Approximate values from a learned model for real and hypothetical materials (not calculations)

## BaMn8Te2O9 [P21]
ML-r2SCAN results
predicted smallest valence-to-conduction band separation at the same k-point: 0.78 eV

## K2Cr2AgMoF18 [P21/m]
ML-r2SCAN+U results
predicted smallest valence-to-conduction band separation at the same k-point: 0.43 eV

## SrYb(CN2)Br2 [Cm]
ML-r2SCAN results
predicted smallest valence-to-conduction band separation at the same k-point: 0.89 eV

## magnesium molybdate [I4$_1$/amd]
ML-r2SCAN results
predicted smallest valence-to-conduction band separation at the same k-point: 4.17 eV

## Ag$_2$CdGeTeSe$_3$ [R3]
ML-r2SCAN results
predicted smallest valence-to-conduction band separation at the same k-point: 0.42 eV

## Ca$_4$NiF$_{10}$ [R$\bar{3}$m]
ML-r2SCAN results
predicted smallest valence-to-conduction band separation at the same k-point: 4.11 eV

## BaAs$_2$Te$_4$ [Fdd2]
ML-HSE06 results
predicted smallest valence-to-conduction band separation at the same k-point: 1.22 eV

## Cr3Sc2O12 [Pbcn]
ML-r2SCAN+U results
predicted smallest valence-to-conduction band separation at the same k-point: 2.73 eV

## Rb$_2$TaBr$_5$Cl [I4mm]
ML-r2SCAN+rVV10 results
predicted smallest valence-to-conduction band separation at the same k-point: 0.50 eV

## SrFeCr$_2$O$_8$ [C2/m]
ML-HSE06 results
predicted smallest valence-to-conduction band separation at the same k-point: 1.10 eV

## Sr$_5$As$_2$O$_2$ [P4/mmm]
ML-r2SCAN results
predicted smallest valence-to-conduction band separation at the same k-point: 1.25 eV

## RbNaTiF$_6$ [P312]
ML-r2SCAN results
predicted smallest valence-to-conduction band separation at the same k-point: 5.70 eV

## Lu$_4$MnGe$_2$O$_{12}$ [Cm]
ML-HSE06 results
predicted smallest valence-to-conduction band separation at the same k-point: 3.20 eV

## RbZrS$_2$F [Pnma]
ML-HSE06 results
predicted smallest valence-to-conduction band separation at the same k-point: 2.48 eV

## CrIrCl6 [C2]
ML-HSE06 results
predicted smallest valence-to-conduction band separation at the same k-point: 3.13 eV

## calcium phosphide [P$\bar{3}$m1]
ML-r2SCAN+rVV10 results
predicted smallest valence-to-conduction band separation at the same k-point: 1.99 eV

## LaCuTe$_2$ [P$\bar{4}$2$_1$m]
ML-HSE06 results
predicted smallest valence-to-conduction band separation at the same k-point: 1.59 eV

## Bi$_2$(SnO$_4$)(SnO$_3$)$_2$ [C2/c]
ML-HSE06 results
predicted smallest valence-to-conduction band separation at the same k-point: 1.67 eV

## AlSb$_3$O$_6$ [Cmc2$_1$]
ML-HSE06 results
predicted smallest valence-to-conduction band separation at the same k-point: 4.07 eV

## Li$_2$GaF$_4$ [Imma]
ML-HSE06 results
predicted smallest valence-to-conduction band separation at the same k-point: 4.96 eV

## KGdMnTe$_3$ [Cmcm]
ML-r2SCAN+rVV10 results
predicted smallest valence-to-conduction band separation at the same k-point: 1.54 eV

## Na$_2$BeSnS$_4$ [I$\bar{4}$]
ML-PBE0 results
predicted smallest valence-to-conduction band separation at the same k-point: 4.15 eV

## Cd$_2$Al$_3$As$_3$Se$_2$ [Imm2]
ML-r2SCAN results
predicted smallest valence-to-conduction band separation at the same k-point: 1.73 eV

## La$_2$ZnO$_4$ [Pnma]
ML-r2SCAN results
predicted smallest valence-to-conduction band separation at the same k-point: 3.46 eV

## Rb$_3$LaNp$_2$Se$_6$ [C2/m]
ML-r2SCAN+rVV10 results
predicted smallest valence-to-conduction band separation at the same k-point: 1.04 eV

## GaSnO$_4$ [I4$_1$/a]
ML-r2SCAN results
predicted smallest valence-to-conduction band separation at the same k-point: 0.89 eV

## CsAgUS$_3$ [P4/nmm]
ML-r2SCAN+rVV10 results
predicted smallest valence-to-conduction band separation at the same k-point: 0.56 eV

## TiAg2SI3O15 [R3]
ML-HSE06 results
predicted smallest valence-to-conduction band separation at the same k-point: 1.71 eV

## Ag2ScRuO5 [Cmcm]
ML-HSE06 results
predicted smallest valence-to-conduction band separation at the same k-point: 1.57 eV

## strontium cobalt tungstate [P$\bar{1}$]
ML-r2SCAN+U results
predicted smallest valence-to-conduction band separation at the same k-point: 2.52 eV

## Y5As2O10Cl [C2/m]
ML-r2SCAN results
predicted smallest valence-to-conduction band separation at the same k-point: 3.82 eV

## Rb$_2$V$_2$Fe$_4$CO$_{14}$ [P2$_1$/m]
ML-HSE06 results
predicted smallest valence-to-conduction band separation at the same k-point: 3.23 eV